Properties predicted by machine learning

a-Ga21Si6Te56S17 (at.%); an ML model of a learned potential; density (d): 4.76 g/cm3
a-As39Se61 (at.%); an ML model of a learned potential; density (d): 4.23 g/cm3
amorphous As oxynitride with 37% N; an ML model of a learned potential; density (d): 3.96 g/cm3
amorphous Ge27Se57Si16; an ML model of a learned potential; density (d): 3.89 g/cm3
a-Ge53Si7S40 (at.%); an ML model of a learned potential; density (d): 3.56 g/cm3
amorphous Si61Ta20Al19 oxide; an ML model of a learned potential; density (d): 3.24 g/cm3
a-(Al2O3)0.432(Ta2O5)0.263(SiO2)0.305; an ML model of a learned potential; density (d): 4.39 g/cm3
amorphous Ga53Sb3Si4Se21Te19; an ML model of a learned potential; density (d): 4.86 g/cm3